# Output of a DFT surrogate

triclinic Ca2Ge3Cl2F12 in P1 | ML-PBEsol+U | static dielectric constant κ 7.4